# Properties predicted by machine learning (not calculations)

Mo5Sn2P (I4/mcm), neutral Mo vacancy, Mo-rich; ML-r2SCAN; formation energy 0.04 eV
orthorhombic SnAsP (No. 33); ML-r2SCANh; static dielectric constant 12.5